CuGaRhTi$_4$V$_3$ (Pmma)
functional: ML-DFT (r2SCAN)
remark: without LO-TO splitting
top zone-centre optical mode: 310 cm-1

MgPdS$_2$ (I-42d)
functional: ML-DFT (r2SCAN)
remark: without LO-TO splitting
top zone-centre optical mode: 364 cm-1

Al$_2$Cs$_2$O$_9$V$_2$ (P-1)
functional: ML-DFT (r2SCAN)
remark: without LO-TO splitting
top zone-centre optical mode: 1043 cm-1

BiSSe$_3$ (P-31m)
functional: ML-r2SCAN+rVV10
remark: without LO-TO splitting
top zone-centre optical mode: 399 cm-1